Estimates for ideal, clean interfaces

estimated r²SCAN+rVV10 predicts that the hexagonal Sr(0001)/cubic LaZn(110) interface has a work of separation of 1.1 J/m².
estimated r²SCAN+rVV10 predicts that the orthorhombic YGe(001)/hexagonal TaSi2(0001) interface has a work of separation of 2.6 J/m².
estimated r²SCAN+rVV10 gives Fdd2 Y3Ge5(001) on P21/m ZrSe3(001) (remark: this method failed a lab check: work of separation) a work of separation of 0.4 J/m².
estimated r²SCAN+rVV10 gives the cubic LaS(100)/α-Co2Si(001) interface a work of separation of 2.3 J/m².
estimated r²SCAN+rVV10 predicts that P-6m2 TaN(10-10) on Cmcm TaB(111) has a work of separation of 3.1 J/m².
estimated r²SCAN+rVV10 predicts that the orthorhombic PdGe(101)/tetragonal InBi(001) interface has a work of separation of 1 J/m².
estimated r²SCAN+rVV10 gives the trigonal Ni2In3(10-10)/cubic Laves phase YRh2(110) interface a work of separation of 3.2 J/m².
estimated r²SCAN+rVV10 gives the tetragonal CoPt(101)/tetragonal Mo2B(101) interface a work of separation of 4.1 J/m².